Estimates, from a fitted model

Columns: ML-estimated bulk modulus [GPa]; ML-estimated atomic volume Ω [Å³]; ML-estimated Debye temperature [kelvins]
Ni₇Te₄ 95 16.3 260
ZnTi₂N [P6₃/mmc, no. 194] 160 12.9 580
AlCl2.9F0.1 17.3 23 250
Li0.98Y0.02 12.4 22 300
Au₀.₈₅Cu₀.₁₅I 22.2 32 99
KB₅.₄₉₉₉As₀.₁₇₀₁ 121 11.0 820
Cu₀.₂Ag₀.₈ [P6₃/mmc, no. 194] 110 16.1 240
Ru₂Lu₂O₇ 207 11.6 450
CoGe₃PO₇ 63 13.7 380
CrB₀.₄₃N₀.₅₇ 271 8.6 760
Ba₃Sb₄P₂Se₁₄ 24.1 29 170
TiCeO₄ [I4₁/amd, no. 141] 185 12.5 460
TbHoV2As2O13 113 13.1 420
Au₀.₂₈Pd₀.₇₂Te₂ 62 25 200
As₂Cr 121 16.1 430
V₁₅Rb₂Cl₁₉ 26.9 21 230
Be₀.₂Mn₀.₈O 146 10.4 540
Tl2CuS6C5O 15.5 22 160
Mn₂AlC 137 11.3 590
Co₀.₁₆Ir₀.₈₄O₂ 279 10.6 430
CrTiV₃K₂O₁₂ 58 14.6 400
Rh₃Pr₂Pb 113 20 220
Mn₃Se₂ 49.2 18.3 260
Yb2.8Ca0.2P2 67 24 250